Output of a DFT surrogate

YWN3 (space group C2/c), O incorporated on the N sublattice (ON), in the growth that favours it most
functional: ML-r2SCAN with HSE06 band edges
remark: further charges may be stable
ΔE_f(q = 0) with the Fermi energy at the VBM: 1.25 eV